Predictions of a model fitted to DFT for possibly hypothetical materials

ML-r2SCAN run on BaSr3N2Br2 (R-3m) finished: effective mass (holes) = 10.5 m0
ML-r2SCAN with HSE06 band edges run on Al5C3N (P63mc, hexagonal), selenium incorporated on the nitrogen sublattice (remark: further charges may be stable) finished: (1+/0) CTL above the VBM = 1.71 eV
ML-r2SCAN run on largely disordered PtTi on amorphous Al2O3 with 4.5 O/nm² between them (remark: a learned potential made the glass) finished: unrelaxed W_sep = 3.17 J/m²
ML-r2SCAN+rVV10 run on Fm-3m PtSn2(111)/Im-3m V(110) stack (remark: this method failed a lab check) finished: interface separation energy = 2.68 J/m²
ML-r2SCAN run on InAgTeMo2O10 (Fmm2), (010) surface finished: IP = 7.14 eV
ML-r2SCAN+rVV10 with HSE06 band edges run on P-3m1 SiTe2(0001)/P-1 CaGe2O5(10-1) interface (remark: this method failed a lab check) finished: ΦBn = 1.97 eV
ML-r2SCAN run on non-crystalline TaTeSe (atomic ratio Ta:Te:Se = 12:21:67) (remark: a learned potential made the glass) finished: static dielectric constant = 17.1
ML-r2SCAN+U run on Cd2O(SeO4) (C2/m, monoclinic) finished: bulk modulus B = 56 GPa
ML-r2SCAN run on non-crystalline SiB2N13.667 (remark: a learned potential made the glass) finished: energy of formation ΔEf = -0.57 eV per atom
ML-r2SCAN+rVV10 run on non-crystalline Ta–Hf–Si–O (15.7 at.% Ta, 8.9 at.% Hf, 6.1 at.% Si and 69.3 at.% O) (remark: a learned potential made the glass) finished: Young modulus = 93 GPa
ML-r2SCAN+rVV10 run on CsSrBrCl2 (P4/mmm, tetragonal) finished: bulk modulus B = 24.7 GPa
ML-r2SCAN run on Y14V3RuW2Au (P4/mmm, tetragonal) finished: ħω_p = 1.66 eV
ML-r2SCAN+D4 run on FeSbO2S (P21/m, monoclinic) finished: ΔHf = -1.08 eV per atom
ML-r2SCAN run on LaEu3Zn10In7Rh3 (Pnnm, orthorhombic) finished: estimated Eg = 0.00 eV
ML-r2SCANh run on LiTaO2 (R3m, rhombohedral) finished: static εr = 13.6
ML-r2SCAN with HSE06's shift run on non-crystalline Ge3SeS6 (remark: a learned potential made the glass; this method failed a lab check) finished: estimated optical gap E_opt from Tauc extrapolation = 2.25 eV